Properties predicted by machine learning for materials that may not exist

We ran ML-r²SCAN+U and HSE06 on AgZn$_{2}$BO$_{4}$ (I$\bar{4}$2m, tetragonal) and found that its ε$_{∞}$ is 3.91.
We ran an ML model of a dielectric-dependent hybrid + SOC on the Ba$_{0.5}$Pb$_{0.5}$Ti$_{0.5}$Ge$_{0.5}$O$_{3}$/BaGe$_{0.5}$Sn$_{0.5}$O$_{3}$ heterojunction, pseudomorphic on PbHf$_{0.25}$Sn$_{0.75}$O$_{3}$(001) (remark: this method failed a lab check) and found that its conduction band offset ΔE$_{c}$ (positive if lower in Ba$_{0.5}$Pb$_{0.5}$Ti$_{0.5}$Ge$_{0.5}$O$_{3}$) is -2.41 eV.
When Cr$_{2}$Ni$_{3}$Ge (P6$_{3}$/mmc, hexagonal) is calculated with ML-r²SCAN, the predicted band gap E$_{g}$ is 0.00 eV.
When orthorhombic CsO(010)/fcc Cu(111), lattice match 2 is calculated with ML-r²SCAN+rVV10 (remark: this method failed a lab check), the interfacial work of separation is 0.84 J/m².
We ran ML-DD-RSH-CAM on an oxygen vacancy defect in fergusonite HoTaO$_{4}$ (C2/c, monoclinic) (remark: further charges may be stable; 4f levels left out) and found that its (-1/0) CTL above the VBM is 5.98 eV.
When C$_{20}$H$_{30}$S (C2, monoclinic) is calculated with ML-r²SCAN+rVV10, the predicted band gap E$_{g}$ is 3.63 eV.
When Imma SiB3(100) on I4/mmm Pt2Si(100) is calculated with ML-r²SCAN+rVV10 (remark: this method failed a lab check), the interfacial work of separation is 3.38 J/m².
When face-centered cubic Al(110)/cubic CsPbCl$_{3}$(110) is calculated with ML-r²SCAN+rVV10 (remark: this method failed a lab check), the interfacial work of separation is 0.46 J/m².
When CdSe/CdSe0.9375Te0.0625 on Zn0.75Mg0.25Te(110) is calculated with ML-HSE06 + SOC (remark: this method failed a lab check), the valence band offset ΔE$_{v}$ (positive if lower in CdSe$_{0.9375}$Te$_{0.0625}$) is -0.08 eV.
We ran ML-r²SCAN on a crystalline NbAlN$_{2}$/a-SiO$_{2}$ stack (remark: a learned potential made the glass) and found that its unrelaxed W$_{ad}$ is 1.80 J/m².
We ran ML-r²SCAN+rVV10 on amorphous Ti65Nb23Si12 oxide (remark: a learned potential made the glass) and found that its gravimetric density is 3.87 g cm⁻³.
When Zn$_{10}$Ga$_{5}$Sn$_{5}$As$_{2}$P$_{3}$Se$_{20}$ (P2/c, monoclinic) is calculated with ML-r²SCAN, the shear elastic modulus is 25.2 GPa.
We ran ML-r²SCAN on amorphous Sn–W–Al–O (23.4 at.% Sn, 5.4 at.% W, 3.2 at.% Al and 67.9 at.% O) (remark: a learned potential made the glass) and found that its static relative permittivity is 13.9.
We ran ML-r²SCAN+rVV10 on Y5AsP4 (Immm) and found that its unscreened plasma frequency is 1.64 eV.
When VNiSb$_{2}$ (Pnma, orthorhombic) is calculated with ML-r²SCAN, the formation energy per atom is -0.17 eV per atom.
When Ni$_{4}$Al$_{3}$Si (P4/mmm, tetragonal) is calculated with ML-r²SCAN, the formation energy per atom is -0.60 eV per atom.
We ran ML-r²SCAN on Ba3Ta on amorphous SiO2 (remark: a learned potential made the glass; this method failed a lab check) and found that its effective work function is 2.80 eV.
We ran ML-r²SCAN+U on C$_{4}$H$_{4}$CaO$_{6}$(30$\bar{1}$) surface (C2/c, monoclinic) (from the bulk band edges) and found that its VBM depth below vacuum is 6.95 eV.
We ran ML-r²SCAN with HSE06 band edges on an aluminum interstitial in InAlSe$_{2}$ (I$\bar{4}$2d, tetragonal) (remark: further charges may be stable) and found that its (0/+1) CTL above the VBM is 1.63 eV.
When Ti3Ir2Rh2Sb4 (R-3m) is calculated with ML-r²SCAN, the formation energy per atom is -0.70 eV per atom.
We ran ML-r²SCAN0 on BiSnF$_{5}$ (Cm, monoclinic) and found that its static k value is 21.5.
We ran ML-r²SCAN on amorphous SiO2/HfO2 with an oxide layer of 75% Be and 25% Pa (remark: a learned potential made the glass; this method failed a lab check; the HfO2 is largely crystalline) and found that its threshold voltage shift ΔV$_{th}$ is 0.049 V.
When Nd$_{3}$Rh$_{3}$Si (C2/m, monoclinic) is calculated with ML-r²SCAN (remark: 4f levels left out), the predicted band gap E$_{g}$ is 0.00 eV.
When Ag$_{3}$TaTe$_{4}$ (P$\bar{4}$3m, cubic) (absolute temperature 300 K) is calculated with ML-r²SCAN+rVV10, the monoisotopic lattice thermal conductivity is 2.13 W/m-K.
We ran ML-r²SCAN on amorphous SrNbTe (atomic ratio Sr:Nb:Te = 39:12:49) (remark: a learned potential made the glass) and found that its static relative permittivity is 16.5.
We ran ML-r²SCAN on Sr$_{2}$PbIrO$_{6}$ (R$\bar{3}$, rhombohedral) and found that its predicted band gap E$_{g}$ is 0.06 eV.
We ran ML-r²SCAN on Sr$_{3}$Zr glass (remark: a learned potential made the glass) and found that its gravimetric density is 3.39 g cm⁻³.
When a cubic RhSi(100)/polar orthorhombic ZrO$_{2}$(100) Schottky contact is calculated with ML-r²SCAN+rVV10 with HSE06 band edges (remark: this method failed a lab check), the Schottky barrier height for electrons is 1.33 eV.
We ran ML-HSE on C$_{12}$H$_{21}$AsO (P2$_{1}$, monoclinic) and found that its predicted band gap E$_{g}$ is 5.13 eV.
When amorphous Si72Y16Mg12 oxide is calculated with an ML model of a learned potential, the specific mass is 2.75 g cm⁻³.
We ran ML-HSE on Ta$_{4}$Cu$_{2}$C (Fd$\bar{3}$m, cubic) and found that its predicted band gap E$_{g}$ is 0.00 eV.
We ran ML-r²SCAN+rVV10 with HSE06 band edges on Ti$_{3}$C$_{2}$Cl$_{2}$/single-layer SnSe$_{2}$ (remark: this method failed a lab check) and found that its Schottky barrier height for electrons is 0.19 eV.